According to ML-r²SCAN, MoTi4C4 [I4/m] has a K of 233 GPa.